The numbers that follow are not calculations or measurements: all are machine-learned estimates of what the specified method would give. Some random noise has been added.

Estimated interfacial work of separation for a layer of Pb(001) on a substrate of MnP-structured NiSi(111) with 1.22 ML of O sandwiched between them (remark: not checked against measurements) (ML-predicted r²SCAN): about 0.15 J/m².
The ML-predicted r2SCAN+rVV10 functional places the relaxed film-substrate work of separation for Cr(110) deposited over H at an areal density of 12.0 nm^-2 on orthorhombic perovskite-structured LaScO3(100) (remark: this method failed a lab check: a work of adhesion's change between two substrates) at about 1.3 J/m².
If ML-predicted r²SCAN is used for an overlayer of Pd(111) on rock salt-structured CaO(110) with an amount of Si equivalent to 0.45 ML at the buried interface (remark: not checked against measurements), the resulting work of separation after relaxation is about 0.8 J/m².
Estimated relaxed work of separation (cost per unit area of detaching the film, with the impurity on the more favourable face) for Mo-terminated CuAl2-structured Mo2B(001) covered first with 0.41 ML of Cl and then with Au(111) (remark: not checked against measurements) (ML-predicted r²SCAN): 0.2 J/m².
For a system consisting of Al3Sc(111)/delafossite-structured PtCoO2(01-12) with 1.2e15 H atoms per square centimetre between film and substrate (remark: this method has passed no lab check, and failed one on pairs that react), the ML-predicted r2SCAN+rVV10 film-substrate work of separation (including relaxation, with the impurity remaining on the surface where it is more stable) is 2.1 J/m².
Within ML-predicted r2SCAN+rVV10, the relaxed work of separation for TiN(001) in contact with monazite-structured LaPO4(010) across an interface containing 4.6 F atoms per square nanometre (remark: this method failed a lab check: a work of adhesion's change between two substrates) comes to 1.0 J/m².
In the ML-predicted r2SCAN+rVV10 description of an interface holding N at 1/3 monolayer coverage between Ag(111) and wolframite-structured InTaO4(010) (remark: this method failed a lab check: a work of adhesion's change between two substrates), the relaxed interfacial work of separation is 0.2 J/m².
ML-predicted r2SCAN+rVV10 puts the relaxed separation work for a layer of In(101) on a substrate of C40-structured NbSi2(0001) with H at 2/3 monolayer coverage sandwiched between them (remark: this method has passed no lab check, and failed one on pairs that react) at 1.5 J/m².
ML-predicted r²SCAN work of separation after relaxation for Au(111) bonded to rock salt-structured BaO(001) with 3.8 atoms/nm² of B in between (remark: not checked against measurements): about 1.8 J/m².
The table lists the ML-predicted r2SCAN+rVV10 relaxed separation work for wurtzite-structured ZnO(10-10) covered first with Mn at a dose of 4.0e14 cm^-2 and then with Pd(111) (remark: this method failed a lab check: a work of adhesion's change between two substrates) as 2.3 J/m².
Next is the Ce(001)-on-anti-CdI2-structured Ta2C(01-11) interface carrying Mn at a coverage of 1/2 ML (remark: not checked against measurements), where ML-predicted r²SCAN puts the work of separation at about 3.29 J/m².
What does ML-predicted r²SCAN give for the work of separation after relaxation of a layer of La(111) on a substrate of rock salt-structured TaC(110) with 5.9 atoms of Si per square nanometre sandwiched between them (remark: not checked against measurements)? 3.0 J/m².
Our ML-predicted r2SCAN+rVV10 estimate of the impurity-modified work of separation for Au(111) bonded to ZrO2(001) (baddeleyite type) with a sheet density of 4.3e14 S atoms per cm² in between (remark: this method failed a lab check: a work of adhesion's change between two substrates) is 0.5 J/m².
Q: What is the ML-predicted r2SCAN+rVV10 relaxed work of adhesion for B-terminated aluminium diboride-structured ScB2(0001) coated with Sn(100), with S at a coverage of 1.17 ML at the boundary (remark: this method has passed no lab check, and failed one on pairs that react)? A: about 0.64 J/m².
Method: ML-predicted r2SCAN+rVV10; property: relaxed adhesion energy (work per area to split the interface, minimized over which surface keeps the impurity); structure: a layer of Sn(100) on a substrate of rhenium diboride-structured ReB2(11-20) with 7.1 C atoms per square nanometre sandwiched between them (remark: this method has passed no lab check, and failed one on pairs that react); value: 1.47 J/m².
